## monoclinic Lu<sub>2</sub>RhAs (No. 11)
ML-r²SCAN+rVV10 results
solar-weighted absorptance of an optically thick sample: 50.6 %

## NbAuMo6 (P4/mmm)
ML-r²SCAN results
solar-weighted absorptance of an optically thick sample: 32.4 %

## tetragonal Dy<sub>2</sub>Pd<sub>2</sub>Cd (No. 127)
ML-r²SCAN results
solar-weighted absorptance of an optically thick sample: 38.6 %

## monoclinic In<sub>2</sub>Rh<sub>2</sub>Ge<sub>3</sub> (No. 12)
ML-r²SCAN results
solar-weighted absorptance of an optically thick sample: 43.2 %

## MgC6 (P6/mmm)
ML-r²SCAN results
solar-weighted absorptance of an optically thick sample: 30.1 %

## rhombohedral LaScSe<sub>2</sub> (No. 160)
ML-r²SCAN results
solar-weighted absorptance of an optically thick sample: 51.0 %

## YRhGa2 (Cmcm)
ML-r²SCAN results
solar-weighted absorptance of an optically thick sample: 41.2 %

## hexagonal FeRuAl (No. 189)
ML-r²SCAN results
solar-weighted absorptance of an optically thick sample: 41.0 %